Estimates, from a fitted model

For each compound: ML-estimated lattice constant a [ångströms]; ML-estimated bulk modulus [GPa]; ML-estimated Debye temperature Θ_D [K]; ML-estimated formation enthalpy [eV per atom]; ML-estimated melting point [K]
Ca<sub>2</sub>MnTeO<sub>6</sub> [Fm-3m]: 8.05 140 482 -2.44 1900
NaCrF<sub>6</sub> [R-3m]: 5.937 14 247 -2.53 570
CsEr<sub>6</sub>FI<sub>12</sub> [R-3]: 12.41 19 124 -1.65 1100
Zr2I [I4/mcm]: 5.459 52 224 -0.70 1800
CeSiCoF [P4/nmm]: 4.045 100 357 -1.94 1700
La<sub>4</sub>Ir<sub>3</sub>Se<sub>6</sub>O<sub>6</sub> [R-3]: 4.854 90 244 -2.01 1600
Ba1.764H2.529Br0.03I0.97 [P-3m1]: 4.556 26 205 -1.10 1100
Sb0.58As0.42Cu3S4 [I-42m]: 5.479 75 311 -0.27 930
Sr8Ni17.21Si4Ge24.79 [Pm-3n]: 7.71 100 339 -0.46 1300
Y(FeTa3)4 [Im-3]: 6.97 200 295 -0.07 2100
tetragonal Er1 O2 Pd2 [I4/mmm]: 4.096 170 280 -1.99 1800
CTa<sub>2</sub>Ti [P6<sub>3</sub>/mmc]: 3.037 220 382 -0.60 2700
MgGd<sub>2</sub>Mn<sub>2</sub>O<sub>7</sub> [I4/mmm]: 5.915 160 459 -2.99 2100
Fe<sub>1.3</sub>Al<sub>0.24</sub>Pt<sub>0.36</sub>Ga<sub>0.1</sub> [Pm-3m]: 4.633 160 328 -0.28 1500
LuMgGaO4 [R-3m]: 3.471 160 492 -3.12 2200
AuNi<sub>2</sub>P [P6<sub>3</sub>/mmc]: 4.080 160 238 -0.28 1100
RbMn(TeO<sub>3</sub>)<sub>2</sub> [P6<sub>3</sub>mc]: 8.26 48 269 -1.57 1100
Ti3Rh [Pm-3n]: 4.965 150 255 -0.50 1700
Mg<sub>2</sub>AlB<sub>2</sub>Rh<sub>5</sub> [P4/mbm]: 8.98 190 437 -0.70 1800
Er<sub>7</sub>PtI<sub>12</sub> [R-3]: 11.43 22 133 -1.45 1200
tetragonal Dy1 Ge2 Ni2 [I4/mmm]: 4.023 120 323 -0.68 1700
hexagonal HoFe6Ge5.92Ga0.08 [P6/mmm]: 5.220 150 443 -0.29 1400
In<sub>0.54</sub>Fe<sub>0.46</sub>Sb [F-43m]: 6.31 61 223 -0.05 890
CePt<sub>3</sub>B<sub>0.9</sub>Si<sub>0.1</sub> [P4mm]: 4.098 160 237 -0.89 1700
KSe<sub>2</sub>Br<sub>3</sub>O<sub>12</sub> [P6<sub>3</sub>]: 8.73 23 229 -0.54 530
tetragonal SmCu1.56Al10.44 [I4/mmm]: 8.83 90 430 -0.23 1100
tetragonal Ag1 Ce2 Ga12 [P4/nbm]: 6.35 75 274 -0.35 990
Ca<sub>3</sub>La<sub>3</sub>Mg<sub>23</sub> [Fm-3m]: 11.59 35 329 -0.11 980
LiNa<sub>2</sub>GaF<sub>6</sub> [P-3m1]: 5.785 51 429 -3.10 1100
ZrGeB [P4/nmm]: 3.604 150 529 -0.81 2100
Ce<sub>0.8</sub>La<sub>0.2</sub>O<sub>1.915</sub> [Fm-3m]: 5.622 190 441 -3.79 2700
Al2SbN [P4/nmm]: 4.038 80 346 -0.65 1400